Surrogate-model predictions

crystal	system	theory	remark	charge transition level (+3/+1) below the conduction band minimum [eV]
rhombohedral perovskite LaAlO3	nearest-neighbor pair of a K_La substitution and Cl replacing an O atom	ML-HSE06	shallow levels aren't counted	5.23